Predictions of a model fitted to DFT.

Compound	Functional	Remark	Ideal work of separation [J/m2]
film of Cmc2_1 Mg2PN3(100) on Pm-3m LaAlO3(110)	ML-r2SCAN+rVV10	this method failed a lab check	1.2
Pm-3m TmTl(100) on Fm-3m Mg2Sn(111)	ML-r2SCAN+rVV10	this method failed a lab check	1.6
Pm-3m NdZn(111) on P63/m LaBr3(11-20)	ML-r2SCAN+rVV10	this method failed a lab check	0.6
film of P6/mmm ThIr5(10-10) on Pm-3m LaPb3(110)	ML-r2SCAN+rVV10	this method failed a lab check	2.9
P63/mmc Ru(10-10) on Fd-3m Gd2Ti2O7(100)	ML-r2SCAN+rVV10	this method failed a lab check	1.3
film of P4_2/mnm GeO2(100) on P6_3/mmc MoS2(0001)	ML-r2SCAN+rVV10	this method failed a lab check	0.3
film of P6_3mc InN(11-20) on Pnma Ba2Ge(001)	ML-r2SCAN+rVV10	this method failed a lab check	1.4
film of I4/mmm Th2N2Te(103) on Fd-3m Ge(110), fit 2	ML-r2SCAN+rVV10	this method failed a lab check	1.1
film of P2_1/c Mg3P2O8(011) on R-3 NaBiO3(0001)	ML-r2SCAN+rVV10	this method failed a lab check	0.4
film of Fm-3m MgS(100) on P6/mmm LaCu2(10-11)	ML-r2SCAN+rVV10	this method failed a lab check	1.1
P4/nmm BaHCl(101) on Pnma Ru4Si3(001)	ML-r2SCAN+rVV10	this method failed a lab check	1.1
F-43m InSb(110) on I-42d AgInSe2(101)	ML-r2SCAN+rVV10	this method failed a lab check	0.6
film of Fd-3m ScNi2(110) on Pm-3m SrTiO3(110), fit 4	ML-r2SCAN+rVV10	this method failed a lab check	2.2
film of Fm-3m CdF2(110) on P6_3mc ZnO(10-10)	ML-r2SCAN+rVV10	this method failed a lab check	1.3
R-3m B6As(10-11) on P2/c Lu2WO6(001)	ML-r2SCAN+rVV10	this method failed a lab check	2.3
Pa-3 PdSb2(111) on P21/c La2SiO5(010)	ML-r2SCAN+rVV10	this method failed a lab check	0.8
film of Fm-3m Au(100) on C2/c SrGeO3(10-1)	ML-r2SCAN+rVV10	this method failed a lab check	0.6
P3121 Te(10-10) on R-3 ZnPtF6(11-20)	ML-r2SCAN+rVV10	this method failed a lab check	0.4
film of Fm-3m Pb(100) on I4/mmm Sr3Ti2O7(001)	ML-r2SCAN+rVV10	this method failed a lab check	0.5
film of I4/mmm Y2BiO2(101) on P-3m1 TiSe2(0001)	ML-r2SCAN+rVV10	this method failed a lab check	1.0
Fm-3m VH2(111) on Pn-3m SiC2N4(110)	ML-r2SCAN+rVV10	this method failed a lab check	0.4
film of I4_1/amd BaCu2O2(100) on C2/c BiVO4(010)	ML-r2SCAN+rVV10	this method failed a lab check	1.0
F-43m GaP(110) on R-3m RbHoO2(10-14)	ML-r2SCAN+rVV10	this method failed a lab check	0.7
film of Immm Rb2PtS2(001) on R-3m Y2C(0001)	ML-r2SCAN+rVV10	this method failed a lab check	0.4
film of F-43m CdS(110) on P4/mmm Ca3BN3(110)	ML-r2SCAN+rVV10	this method failed a lab check	0.9
film of P6/mmm SrAg5(0001) on I-43d Y2C3(100)	ML-r2SCAN+rVV10	this method failed a lab check	1.6
film of R-3m B(11-20) on Im-3m V(100)	ML-r2SCAN+rVV10	this method failed a lab check	5.0
film of F-43m ZnTe(110) on I4_1/amd YPO4(100)	ML-r2SCAN+rVV10	this method failed a lab check	0.5
P-43m Cu3NbS4(110) on P21/c ZrO2(110)	ML-r2SCAN+rVV10	this method failed a lab check	1.0
film of Pm-3m LaSn3(111) on Pnma PtSi(011)	ML-r2SCAN+rVV10	this method failed a lab check	1.7
film of Pnma SrGd2O4(001) on P6_3/mmc MnAs(10-10)	ML-r2SCAN+rVV10	this method failed a lab check	0.9
film of I4/mcm TiSb2(110) on I4/mmm Bi2O2Se(103)	ML-r2SCAN+rVV10	this method failed a lab check	1.4